Machine-learning estimates, not calculations

## HfO2 (Pca21), complex of Sr substituting for Hf and W in place of one Hf atom
ML-predicted HSE06 results
remark: shallow levels aren't counted
ε(-1/-2) above the valence band maximum: 3.91 eV

## β-Si3N4, Br on N's site next to a vacancy of N
estimated HSE06 results
neutral-state association energy: 2.55 eV

## Hf0.5Zr0.5O2 in hafnia's polar orthorhombic form, with Hf and Zr in alternate (001) planes, Cr_i-O_i complex
ML-HSE06 results
remark: shallow levels aren't counted
transition level above valence band (0/-1): 3.38 eV

## wurtzite GaN, nearest-neighbor pair of the Ga vacancy and Y substituting for Ga
ML-predicted HSE06 results
binding energy (positive if they attract) (Fermi level at the conduction band's bottom): 0.57 eV

## rock-salt MgO, Na in place of one Mg atom next to Se replacing an O atom
ML-predicted HSE06 results
remark: shallow levels aren't counted
E(+2/+1) − E_VBM: 0.77 eV

## BN (F-43m), diffusing Ge interstitials in charge state 0, zinc-blende
ML-r2SCAN results
hopping barrier for long-range diffusion: 1.75 eV

## La2O3 (P-3m1), Re atom at an interstitial site with charge +1, hexagonal
ML-estimated r2SCAN results
hopping barrier for long-range diffusion: 1.7 eV

## cubic GaAs, nearest-neighbor pair of substitutional Lu on the Ga sublattice and B on the Ga site
surrogate HSE06 results
defect-pair binding energy for B_Ga(0) + Lu_Ga(0) → B_Ga–Lu_Ga(0): 0.15 eV

## wurtzite aluminum nitride, interstitial vanadium diffusion, q=+1
ML-DFT (r2SCAN) results
migration barrier: 2.37 eV

## theta-Al2O3, V_Al-Be_i complex
estimated HSE06 results
binding energy (positive if they attract) (v_Al(-2) + Be_i(+2) → v_Al–Be_i(0)): 4.34 eV

## monoclinic ZrO2 (P21/c), Sc on Zr's site next to W on Zr's site
estimated HSE06 results
remark: shallow levels aren't counted
transition level above valence band (+1/0): 3.16 eV

## zinc-blende AlAs, Ru on interstitial sites, q = +1
ML-predicted r2SCAN results
migration barrier: 0.86 eV

## quartz-type GeO2, La_Ge-K_i complex
estimated HSE06 results
binding energy when E_F lies at the conduction band's bottom: 0.05 eV

## Ge-I, first-neighbour pair formed by a single H interstitial and one Li atom in an interstitial position
estimated HSE06 results
charge-neutral pair binding energy: 1.44 eV

## rhombohedral LaAlO3, Be_La-Y_La complex
estimated HSE06 results
remark: shallow levels aren't counted
0/-1 charge-state transition energy above the VBM: 0.67 eV

## SiC (F-43m), N(i) carrying total charge +2, 3C
ML-predicted r2SCAN results
long-range migration barrier: 2.49 eV